{"compound": "orthorhombic Ni2Si (001) on a hexagonal Li3N (11-20) substrate", "method": "ML-r2SCAN+rVV10 with HSE06 band edges", "remark": "this method failed a lab check", "electron barrier [eV]": 0.5}
{"compound": "neodymium zinc titanium oxide (Nd2ZnTiO6)", "space_group": "#14", "method": "ML-DFT-r2SCAN", "hole mass [m_e]": 1.9}
{"compound": "SrRhC2", "space_group": "Amm2", "method": "ML-DFT-r2SCAN", "resistivity at 300 K [μΩ cm]": 55}
{"compound": "hexagonal Mg (0001)/tetragonal CrO2 (101) interface", "method": "ML-r2SCAN+rVV10", "remark": "this method failed a lab check", "work of separation [J/m²]": 3.8}